Machine-learning estimates, not calculations

[ML-r2SCAN+rVV10] cubic HoTl(110) on tetragonal Na2HgO2(110) (remark: this method failed a lab check: work of separation): ideal work of separation (W_sep) = 1.87 J/m²
[ML-r2SCAN+rVV10] hexagonal ZrB2(0001) on cubic Li2Se(111) (remark: this method failed a lab check: work of separation): ideal work of separation (W_sep) = 0.86 J/m²
[ML-r2SCAN+rVV10] trigonal Sc2C(01-11) on tetragonal TiSb2(101): ideal work of separation (W_sep) = 1.94 J/m²
[ML-r2SCAN+rVV10] Fdd2 Sr3P4(010) on P4/nmm BaZrN2(001): ideal work of separation (W_sep) = 0.65 J/m²
[ML-r2SCAN+rVV10] trigonal Sc2C(01-11) on cubic HoHg(100): ideal work of separation (W_sep) = 2.25 J/m²
[ML-r2SCAN+rVV10] hexagonal Ru(0001) on rhombohedral Ni3Se2(10-11): ideal work of separation (W_sep) = 2.56 J/m²
[ML-r2SCAN+rVV10] cubic ZrO2(110) on cubic Bi4Ge3O12(110): ideal work of separation (W_sep) = 1.93 J/m²
[ML-r2SCAN+rVV10] cubic HfRu(111) on monoclinic ZrMo2O8(20-1) (remark: this method failed a lab check: work of separation): ideal work of separation (W_sep) = 2.67 J/m²
[ML-r2SCAN+rVV10] Pm-3m YB6(110) on Fm-3m NdTe(100): ideal work of separation (W_sep) = 1.58 J/m²
[ML-r2SCAN+rVV10] cubic CaF2(110) on rhombohedral LaAlO3(01-12): ideal work of separation (W_sep) = 1.12 J/m²
[ML-r2SCAN+rVV10] cubic K2SnCl6(111) on cubic Tl2PtCl6(111): ideal work of separation (W_sep) = 0.33 J/m²
[ML-r2SCAN+rVV10] cubic HgPo(110) on cubic BaS(100) (remark: this method failed a lab check: work of separation): ideal work of separation (W_sep) = 0.51 J/m²
[ML-r2SCAN+rVV10] Ta(110)/MgCO3(10−14) (remark: this method failed a lab check: a work of adhesion's change between two substrates): separation work = 0.72 J/m²
[ML-r2SCAN+rVV10] I-42d SiO2(100) on Fddd Ag2SeO4(011): ideal work of separation (W_sep) = 1.49 J/m²
[ML-r2SCAN+rVV10] Pm-3n V3Ge(111) on P2/c ZnWO4(110) (remark: this method failed a lab check: work of separation): ideal work of separation (W_sep) = 3.15 J/m²
[ML-r2SCAN+rVV10] hexagonal Ta5N6(0001) on hexagonal WSe2(0001) (remark: this method failed a lab check: work of separation): ideal work of separation (W_sep) = 1.58 J/m²
[ML-r2SCAN+rVV10] R32 Ni3S2(01-12) on I-42d ZnSnAs2(110) (remark: this method failed a lab check: work of separation): ideal work of separation (W_sep) = 1.27 J/m²
[ML-r2SCAN+rVV10] Pm-3m TiRe(100) on Fm-3m Al(111): ideal work of separation (W_sep) = 4.9 J/m²
[ML-r2SCAN+rVV10] tetragonal RbAgO(101) on trigonal SrSb2O6(10-11): ideal work of separation (W_sep) = 0.75 J/m²
[ML-r2SCAN+rVV10] cubic Pt(100) on cubic Mo3Si(110): ideal work of separation (W_sep) = 5.5 J/m²
[ML-r2SCAN+rVV10] hexagonal MoP(0001) on orthorhombic SrBi2Ta2O9(110) (remark: this method failed a lab check: work of separation): ideal work of separation (W_sep) = 1.87 J/m²
[ML-r2SCAN+rVV10] monoclinic Ni3Sn4(001) on cubic PbTe(110) (remark: this method failed a lab check: work of separation): ideal work of separation (W_sep) = 0.9 J/m²
[ML-r2SCAN+rVV10] P6/mmm SrAg5(11-21) on Pnma SrCaSn(100) (remark: this method failed a lab check: work of separation): ideal work of separation (W_sep) = 1.24 J/m²
[ML-r2SCAN+rVV10] Ru(0001)/HfSi2(111) (remark: this method has passed no lab check, and failed one on pairs that react): separation work = 4.78 J/m²
[ML-r2SCAN+rVV10] hexagonal Be(0001) on orthorhombic PdF4(110) (remark: this method failed a lab check: work of separation): ideal work of separation (W_sep) = 5.38 J/m²
[ML-r2SCAN+rVV10] rhombohedral NaInS2(10-11) on trigonal SrMg2As2(0001): ideal work of separation (W_sep) = 0.67 J/m²
[ML-r2SCAN+rVV10] cubic Nb3Al2C(100) on cubic KCl(100) (remark: this method failed a lab check: work of separation): ideal work of separation (W_sep) = 0.59 J/m²
[ML-r2SCAN+rVV10] cubic YN(100) on orthorhombic CsCuO(100): ideal work of separation (W_sep) = 0.8 J/m²
[ML-r2SCAN+rVV10] cubic TaIr3(111) on orthorhombic PtF4(010) (remark: this method failed a lab check: work of separation): ideal work of separation (W_sep) = 3.34 J/m²
[ML-r2SCAN+rVV10] tetragonal MoSi2(110) on cubic K2Se(111) (remark: this method failed a lab check: work of separation): ideal work of separation (W_sep) = 0.43 J/m²
[ML-r2SCAN+rVV10] hexagonal Zr(10-11) on hexagonal Co(0001): ideal work of separation (W_sep) = 4.34 J/m²
[ML-r2SCAN+rVV10] orthorhombic Cu3Al(021) on orthorhombic TcP3(100) (remark: this method failed a lab check: work of separation): ideal work of separation (W_sep) = 2.11 J/m²